{"formula": "rock-salt MgO(100) with a cubic LaZn(110) overlayer", "xc": "ML-r2SCAN+rVV10", "remark": "this method failed a lab check", "work of separation [J/m²]": 0.69}
{"formula": "LuZrScTa2O10", "sg": "P1", "case": "(1-10) surface", "xc": "ML-DFT (r2SCAN)", "adsorption energy of N by r2SCAN [eV]": 2.06}
{"formula": "Al₄GeTe₄", "sg": "#82", "xc": "ML-HSEsol", "electronic permittivity": 8.2}
{"formula": "gallium vanadium oxide (GaVO₄)", "sg": "#63", "case": "silicon replacing vanadium", "xc": "ML-r2SCAN with HSE06 band edges", "remark": "further charges may be stable", "transition level above valence band (0/-1) [eV]": 1.70}
{"formula": "Ba0.5Pb0.5SnO3/LaSc0.75Y0.25O3 on Sr0.5Pb0.5Zr0.75Ti0.25O3(001)", "xc": "an ML model of a dielectric-dependent hybrid + SOC", "remark": "this method failed a lab check", "hole barrier from the first layer into the second [eV]": -0.05}
{"formula": "GaSb₀.₀₆₂₅As₀.₉₃₇₅/In₀.₅Al₀.₂₅Ga₀.₂₅P interface (substrate: InP(001))", "xc": "ML-HSE06 + SOC", "remark": "this method failed a lab check", "electron barrier from the first layer into the second [eV]": 0.51}
{"formula": "MnNSc", "sg": "#225", "xc": "ML-DFT (r2SCAN)", "estimated band gap [eV]": 0.00}
{"formula": "amorphous Sb89Ta11 oxynitride with 29% N", "xc": "an ML model of a learned potential", "density [g/cm³]": 5.46}
{"formula": "Al₂Ca₅O₁₄Si₃", "sg": "#15", "xc": "ML-r2SCANh", "static dielectric constant": 14.8}
{"formula": "C₁₃H₁₂Ir₂", "sg": "#18", "xc": "ML-r2SCAN+rVV10", "mean electron effective mass [m_e]": 2.56}
{"formula": "film of rhombohedral LaCuO₂(011̄2) on spinel MgSc₂S₄(100)", "xc": "ML-r2SCAN+rVV10 with HSE06 band edges", "valence offset (film less substrate) [eV]": 0.21}
{"formula": "AlGaN₂(0001̄) with a HfNi₂Ga overlayer", "xc": "ML-r2SCAN with HSE06 band edges", "remark": "this method failed a lab check", "electron barrier [eV]": 2.08}